These calculated values have been blurred a little, so none is exact

Crystal	Symmetry	System	Method	Remark	Result
hexagonal GaN	-	phosphorus atom occupying a nitrogen site next to a nitrogen interstitial	approximate HSE06	-	binding energy (positive if they attract) (P_N(0) + N_i(0) → P_N–N_i(0)) 0.44 eV
zinc-blende GaP	-	substitutional Te on the P sublattice next to Te substituting for P	approximate HSE06	-	binding energy at E_F = the valence band's top -0.1 eV
zinc-blende GaAs	F-43m	Ga_As-In_Ga complex	approximate HSE06	-	+1/0 thermodynamic level below the CBM 1.42 eV
polar orthorhombic HfO2	-	+2 state of the interstitial Pd atom	approximate r2SCAN	-	migration barrier (along [0 0 1]) 1.92 eV
bixbyite In2O3	Ia-3	missing oxygen atom beside a carbon atom occupying an oxygen site	approximate HSE06	C_O–v_O(+8) may not be converged; the host may rearrange around C_O–v_O(+8); C_O(+6) may not be converged	stabilization energy of the pair in C_O(+6) + v_O(+2) → C_O–v_O(+8) -2.83 eV
α-quartz SiO2	-	complex of a F atom occupying an O site and Zr substituting for Si	approximate HSE06	-	binding energy (attraction positive) for F_O(-1) + Zr_Si(0) → F_O–Zr_Si(-1) 1.02 eV
Si2N2O	Cmc21	vacancy of N next to interstitial H	approximate HSE06	v_N–H_i(0) can rearrange into a lower defect; v_N–H_i can rearrange into a lower defect	transition level above valence band (0/-2) 5.33 eV
bixbyite Y2O3	-	first-neighbour pair formed by Al substituting for Y and the Al_Y substitutional defect	approximate HSE06	-	neutral-state association energy -0.25 eV
hexagonal La2O3	-	Al_La substitutional defect adjacent to Zr substituting for La	approximate HSE06	-	position of the +1/-1 level above the VBM 4.89 eV
silicon	-	substitutional N on the Si sublattice	approximate HSE06	-	ε(+1/0) referenced to the valence band edge 0.31 eV
rutile GeO2	P42/mnm	vacancy of Ge next to interstitial H	approximate HSE06	the host may rearrange around v_Ge–H_i(0); v_Ge–H_i can rearrange into a lower defect; the host may rearrange around v_Ge(-1); v_Ge can rearrange into a lower defect	association energy for v_Ge(-1) + H_i(+1) → v_Ge–H_i(0) 2.26 eV
4H-SiC	P63mc	C on Si's site next to a vacancy of Si	approximate HSE06	C_Si–v_Si can rearrange into a lower defect; v_Si can rearrange into a lower defect	complex binding energy, C_Si(0) + v_Si(-2) → C_Si–v_Si(-2) 0.86 eV